Task: estimate the ML-r2SCAN result for amorphous indium tungsten oxide (In0.63W0.37O2.055) (remark: a learned potential made the glass).
Answer: static relative permittivity εr 14.6